Estimates, from a fitted model

Columns: ML-estimated highest zone-centre phonon frequency [cm⁻¹]; ML-estimated elastic modulus [gigapascals]
SrTi2(BO4)2 1300, 140
Na3VO8 930, 52
RbNbSi3O9 1200, 110
RbEuTiO4 750, 120
Ce(SK)3 280, 36
Cd(BrO3)2 (P2_12_12_1) 850, 36
Ca2MnH6 1700, 110
Na2Nb3 320, 51